{"formula": "interface between Re(0001) and polar orthorhombic hafnia-type HfO2(110)", "xc": "ML-r2SCAN+rVV10 with HSE06 band edges", "n-type Schottky barrier [eV]": 2.6}
{"formula": "NdHfTiRu3", "sg": "P3m1", "case": "(01-12) surface", "xc": "ML-RPBE", "adsorption energy of atomic nitrogen at the GGA-RPBE level [eV]": -1.4}
{"formula": "film of Sb on diamond(100)", "xc": "ML-r2SCAN with HSE06 band edges", "remark": "this method failed a lab check", "n-type Schottky barrier [eV]": 4.4}
{"formula": "glassy Si–Te–Se (42 at.% Si, 30 at.% Te and 28 at.% Se)", "xc": "ML-r2SCAN+rVV10", "remark": "a learned potential made the glass", "mass density ρ_m [g/cc]": 3.7}
{"formula": "glassy Si–Sb–Se (63 at.% Si, 23 at.% Sb and 14 at.% Se)", "xc": "ML-HSE", "remark": "a learned potential made the glass", "estimated bandgap without tail states [eV]": 1.7}
{"formula": "Sc5 Si2 Sn10 V1", "sg": "P-3", "xc": "ML-r²SCAN", "estimated bandgap energy [eV]": 0.0}
{"formula": "PdAu6Zn5", "sg": "Cmmm", "case": "(001) surface", "xc": "ML-r²SCAN", "work function Φ [eV]": 4.6}
{"formula": "(120) As2 Be1 Cs2 Mg1 surface", "sg": "Ibam", "xc": "ML-r²SCAN", "surface energy per unit area [J/m^2]": 0.3}
{"formula": "Ag3 Al3 As2 P3 S2", "sg": "P2", "case": "diffusion of interstitial Ag, ion charge: 1, path: the easiest", "xc": "ML-HSE06 on a learned potential's paths", "activation barrier for hopping [eV]": 0.2}
{"formula": "(110) Ca1 Mn1 surface", "sg": "Pm-3m", "xc": "ML-RPBE", "adsorption energy of atomic nitrogen at the GGA-RPBE level [eV]": -1.2}
{"formula": "Au4 Ge3 Sn4", "sg": "Cm", "case": "neutral Sn monovacancy, Sn-rich", "xc": "ML-r²SCAN", "formation energy E_f [eV]": 0.8}
{"formula": "Ba2Cu6P3", "sg": "Pmn21", "xc": "ML-HSE", "estimated bandgap energy [eV]": 0.0}
{"formula": "Al3Cd on amorphous ZrO2 with 7 O/nm² between them", "xc": "ML-r²SCAN", "remark": "a learned potential made the glass", "work of separation W_sep without relaxation [J/m^2]": 3.7}
{"formula": "Mn3 O8 W1", "sg": "P1", "xc": "ML-r2SCAN+U and HSE06", "ε(0)": 18}
{"formula": "monolayer WSSe (S side down) on Ta(111)", "xc": "ML-r2SCAN+rVV10 with HSE06 band edges", "remark": "this method failed a lab check", "n-type Schottky barrier [eV]": 0.7}
{"formula": "GaAs0.3125Sb0.6875–In0.8125Ga0.1875As0.625P0.375 heterointerface, coherently strained to (001)-oriented GaAs", "xc": "ML-HSE06 with spin–orbit coupling", "remark": "this method failed a lab check", "valence band step from In0.8125Ga0.1875As0.625P0.375 to GaAs0.3125Sb0.6875 [eV]": 0.8}
{"formula": "largely disordered LuCo/a-HfO2", "xc": "ML-r²SCAN", "remark": "a learned potential made the glass; this method failed a lab check", "effective metal work function [eV]": 3.5}
{"formula": "(100) Ir4 O1 surface", "sg": "Cmce", "xc": "ML-r²SCAN", "work function Φ [eV]": 5.9}
{"formula": "glassy Si-Sr-O-N (cation ratio Si:Sr = 85:15, N/(N+O) = 0.09)", "xc": "ML-r²SCAN", "remark": "a learned potential made the glass", "formation energy [eV atom⁻¹]": -2.8}
{"formula": "(112) Cu1 Ga4 Ta1 surface", "sg": "I4/mmm", "xc": "ML-r²SCAN", "surface energy per unit area [J/m^2]": 1.1}
{"formula": "Bi1 Mg1 O5 P1", "sg": "P1", "xc": "ML-r2SCAN+rVV10", "heat of formation [eV atom⁻¹]": -2.4}
{"formula": "Cd6 Sr5 Ti2 W5", "sg": "Amm2", "xc": "ML-r²SCAN", "estimated bandgap energy [eV]": 0.0}
{"formula": "Li2 Mn1 S4 Sn1", "sg": "Pmn21", "case": "substitutional Sb on the S site", "xc": "ML-DD-RSH-CAM", "remark": "further charges may be stable", "transition level ε(0/-) measured from the VBM [eV]": 2.6}
{"formula": "(0001) Au3 Tc5 surface", "sg": "P63/mcm", "xc": "ML-r²SCAN", "work function Φ [eV]": 4.7}
{"formula": "amorphous Y82Mg14B4 oxynitride with 79% N", "xc": "ML-r2SCAN+rVV10", "remark": "a learned potential made the glass", "formation energy [eV atom⁻¹]": -2.0}
{"formula": "Al1 Mg2 O6 Ta1", "sg": "R3", "xc": "ML-r²SCAN", "heat of formation [eV atom⁻¹]": -3.1}
{"formula": "a-Si0.8Zr0.2O2 gate dielectric on 4H-SiC", "xc": "ML-r2SCAN with hybrid band edges", "remark": "a learned potential made the glass; this method failed a lab check", "conduction band step from 4H-SiC to Si0.8Zr0.2O2 [eV]": 2.4}
{"formula": "F6 Mg2 Ni2 Te1", "sg": "C2/c", "xc": "ML-r2SCAN+U", "hole effective mass m_h* [m_0]": 1.4}
{"formula": "ordered SnTa0.5Nb0.5S2", "sg": "P-6m2", "xc": "ML-r2SCAN+rVV10", "bulk modulus B [GPa]": 80}
{"formula": "ThSn2", "sg": "Cmcm", "xc": "ML-r2SCAN+rVV10", "estimated bandgap energy [eV]": 0.0}
{"formula": "Ir1 K1 O6 Ru1", "sg": "P312", "xc": "ML-r²SCAN", "hole effective mass m_h* [m_0]": 5}
{"formula": "Ga5 Mg4 Ti2", "sg": "P2/m", "xc": "ML-r²SCAN", "free-carrier plasma frequency [eV]": 3.4}